ML-r2SCAN with HSE06 band edges gives the Hg<sub>S</sub> defect in Sr<sub>4</sub>HgS<sub>5</sub> (strontium mercury sulfide) [#119] (remark: further charges may be stable) a transition level above valence band (0/-1) of 2.15 eV.
an ML model of a dielectric-dependent hybrid + spin-orbit coupling gives the SrZr<sub>x</sub>Ti<sub>1−x</sub>O<sub>3</sub> (x = 0.5)/CaSnO<sub>3</sub> heterojunction grown on NdGaO<sub>3</sub>(001) (remark: this method failed a lab check) an electron barrier from the first layer into the second of -0.05 eV.
ML-r2SCAN+rVV10 with HSE06 band edges predicts that R-3 YI3(0001) on Pm-3m BaZrO3(100), fit 3 has a valence offset (film less substrate) of -0.57 eV.
ML-r²SCAN predicts that the Vac<sub>P</sub><sup>×</sup> defect in Zr<sub>7</sub>Nb<sub>2</sub>P<sub>9</sub> (zirconium niobium phosphide) [#225] (P-rich conditions) has a defect formation energy of 2.20 eV.
ML-r²SCAN gives amorphous Sb82Nb10Ag8 oxide (remark: a learned potential made the glass) a static dielectric constant of 17.2.
ML-r2SCAN+rVV10 gives the (001) surface of AgC2Mn2O6F6 [P-1] (from the bulk band edges) an ionization energy of 7.75 eV.
ML-r²SCAN gives Dy<sub>2</sub>LiCoPt<sub>2</sub>Al<sub>2</sub> [#115] a shear modulus of 50 GPa.
ML-r²SCAN predicts that MgPt<sub>2</sub>Ge<sub>2</sub> (magnesium platinum germanide) [#11] has a plasma frequency of 4.41 eV.
ML-r²SCAN predicts that the (10-13) surface of Ti9O2N4 [P-3c1] has a surface energy of 2.37 J/m2.
ML-r²SCAN predicts that CoThN<sub>2</sub> (cobalt thorium nitride) [#123] has a bulk modulus of 205 GPa.
ML-RPBE gives the (301) face of LuCo<sub>4</sub>B<sub>4</sub> (lutetium cobalt boride) [#137] an adsorption energy of N by RPBE of -0.80 eV.
ML-HSE predicts that SrInTi<sub>2</sub>O<sub>6</sub> (strontium indium titanium oxide) [#225] has an energy of formation of -2.76 eV/atom.
ML-HSE gives the Vac<sub>Ba</sub> defect in barium peroxide [#15] (remark: further charges may be stable) a transition level above valence band (0/-1) of 0.73 eV.
ML-HSE06+D3 gives As<sub>2</sub>Te<sub>2</sub>S [#166] an electronic permittivity of 27.7.
ML-r2SCAN+rVV10 with HSE06 band edges predicts that the Ta(110)–β-YF3-type YF<sub>3</sub>(111) interface has an electron barrier of 3.50 eV.
ML-r2SCAN+rVV10 gives BaHBr(001) [P4/nmm] on top of CdS(100) [F-43m] (remark: this method failed a lab check) a work of separation of 0.53 J/m².
ML-r²SCAN predicts that the (010) surface of K5ZrC3N3O8 [P1] has an ionization energy of 4.07 eV.
ML-r2SCAN+rVV10 gives CsLiHg2F6 [R-3] a mean electron mass of 0.66 m_e.
ML-GGA-PBEsol gives ScCr<sub>6</sub>P<sub>4</sub> (scandium chromium phosphide) [#187] an estimated band gap of 0.00 eV.
ML-r2SCAN+rVV10 gives the (011) surface of AlTaWO7 [P21/c] an ionization energy of 8.10 eV.
ML-r²SCAN predicts that LaVInGa2 [Fm-3m] has an energy of formation of -0.44 eV/atom.
ML-r²SCAN predicts that SrGa2Si2O8 [P21/c] has a hole mass of 15.4 m_e.
ML-r²SCAN gives the La-Rh-Ga compound La<sub>2</sub>RhGa<sub>8</sub> [#123] a phonon-limited resistivity at 300 K of 32.1 μΩ cm.
ML-r2SCAN+U+rVV10 gives Mn<sub>2</sub>TiSnO<sub>6</sub> (manganese titanium tin oxide) [#146] a bulk modulus of 184 GPa.
ML-r²SCAN predicts that the Tb-W-Li compound Tb<sub>4</sub>WLi<sub>3</sub> [#123] (remark: 4f levels left out) has an estimated band gap of 0.00 eV.
ML-r²SCAN gives a-Mg<sub>0.56</sub>B<sub>0.44</sub>O<sub>0.77</sub>N<sub>0.3</sub> (remark: a learned potential made the glass) a static dielectric constant of 8.2.
ML-r2SCAN with hybrid band edges predicts that amorphous Zr0.6Pr0.4O1.8 on InAs (remark: a learned potential made the glass; this method failed a lab check; 4f levels left out) has an electron barrier of 3.13 eV.
ML-G0W0 with spin-orbit coupling predicts that MgHfN<sub>2</sub> (magnesium hafnium nitride) [#166] has an estimated band gap of 2.34 eV.
ML-HSE gives the (110) surface of Sr2Zn3O3Se2 [Pbam] (from the bulk band edges) an ionization energy of 5.58 eV.
ML-r2SCAN with HSE06 band edges predicts that the InGaP<sub>2</sub>(110)–YNi<sub>3</sub> interface (remark: this method failed a lab check) has an electron barrier of 0.69 eV.
ML-r²SCAN gives Ba<sub>4</sub>OF<sub>6</sub> [#6] an estimated band gap of 4.10 eV.
ML-RPBE predicts that the (110) face of Pt-Au-Zn compound PtAu<sub>2</sub>Zn [#123] has an adsorption energy of OH by RPBE of 0.65 eV.